Estimated by a model fitted to DFT

When Lu at the Mo position adjacent to a S interstitial in molybdenite (molybdenum disulfide) in #194 is calculated with ML-predicted hybrid DFT (HSE06), the binding energy (positive if they attract) (Lu_Mo(-1) + S_i(0) → Lu_Mo–S_i(-1)) is 0.43 eV.

When a Ga interstitial adjacent to a Ga interstitial in wurtzite gallium nitride is calculated with estimated hybrid DFT (HSE06), the binding energy (positive if they attract) (Fermi level at the conduction band's bottom) is 1.37 eV.